A fitted model's guesses for real and hypothetical materials:

ML-DFT (r2SCAN) predicts that Bi3 La22 Sb15 Te4 [#12] has an elastic tensor component C66 of 28 GPa.

ML-DFT (r2SCAN) gives C1 Ge1 La3 [#63] an elastic tensor component C66 of 27 GPa.

ML-r²SCAN+rVV10 gives Ba5 La12 Rh2 Te16 Y1 [#121] an elastic tensor component C66 of 32 GPa.

ML-DFT (r2SCAN) predicts that ordered Zr3In0.75Al0.25 [#123] has an elastic tensor component C66 of 78 GPa.

ML-DFT (r2SCAN) predicts that Bi2 La3 Pb1 Y1 [#122] has an elastic tensor component C66 of 26 GPa.

ML-DFT (r2SCAN) predicts that Al3 Cr1 Cu4 [#123] has an elastic tensor component C66 of 79 GPa.

ML-DFT (r2SCAN) predicts that Li1 Na1 O4 Zn3 [#8] has an elastic tensor component C66 of 38 GPa.

ML-DFT (r2SCAN) predicts that Ba2PdAl10 [I4/mmm] has an elastic tensor component C66 of 39 GPa.

ML-DFT (r2SCAN) predicts that Ir1 P1 Se1 [#14] has an elastic tensor component C66 of 108 GPa.

ML-DFT (r2SCAN) gives La1 N1 Pt1 Ti1 [#129] an elastic tensor component C66 of 75 GPa.

ML-DFT (r2SCAN) predicts that Co5 Mn4 Mo1 [#123] has an elastic tensor component C66 of 117 GPa.

ML-DFT (r2SCAN) predicts that Cu1 La1 O2 [#62] has an elastic tensor component C66 of 29 GPa.

ML-DFT (r2SCAN) predicts that BaCu2SbP [P4/nmm] has an elastic tensor component C66 of 36 GPa.

ML-DFT (r2SCAN) predicts that Cu9 Ni3 Y1 [#12] has an elastic tensor component C66 of 54 GPa.

ML-DFT (r2SCAN) gives Mg2Er3Ga [Cm] an elastic tensor component C66 of 38 GPa.

ML-DFT (r2SCAN) gives Ir2 Sc2 Ti3 [#12] an elastic tensor component C66 of 53 GPa.

ML-DFT (r2SCAN) gives V4Ba5Al [P4/m] an elastic tensor component C66 of 11 GPa.

ML-DFT (r2SCAN) gives As1 P3 Sc6 Se2 [#12] an elastic tensor component C66 of 58 GPa.

ML-r²SCAN+rVV10 predicts that C10H8CuN2O6Ti2 [#2] has an elastic tensor component C66 of 14 GPa.

ML-DFT (r2SCAN) predicts that O9 Ru1 V3 [#15] has an elastic tensor component C66 of 34 GPa.

ML-DFT (r2SCAN) gives GeAuF6 [P-1] an elastic tensor component C66 of 12 GPa.

ML-DFT (r2SCAN) predicts that LaPdGa2Al [Imm2] has an elastic tensor component C66 of 38 GPa.

ML-DFT (r2SCAN) predicts that As4 Cr3 Rh1 [#6] has an elastic tensor component C66 of 77 GPa.

ML-DFT (r2SCAN) predicts that Li4La3Ga9O22 [I41/acd] has an elastic tensor component C66 of 64 GPa.

ML-r²SCAN+rVV10 predicts that Ag1 Ca2 Se4 Zr1 [#121] has an elastic tensor component C66 of 19 GPa.

ML-r²SCAN+U and HSE06 gives Be1 Ca2 Mg3 O12 Zn6 [#31] an elastic tensor component C66 of 43 GPa.

ML-DFT (r2SCAN) gives Cd2 La1 Pt1 [#63] an elastic tensor component C66 of 23 GPa.

ML-DFT (r2SCAN) predicts that YCu4Al8 [I4/mmm] has an elastic tensor component C66 of 71 GPa.

ML-DFT (r2SCAN) gives Cs3 In1 Mg1 Sn3 [#11] an elastic tensor component C66 of 6 GPa.

ML-r²SCAN+rVV10 gives La1 S4 Y5 [#79] an elastic tensor component C66 of 50 GPa.

ML-DFT (r2SCAN) predicts that Cr4 Sn1 Zn3 [#123] has an elastic tensor component C66 of 61 GPa.

ML-DFT (r2SCAN) predicts that Ir1 K2 Na2 O4 [#12] has an elastic tensor component C66 of 20 GPa.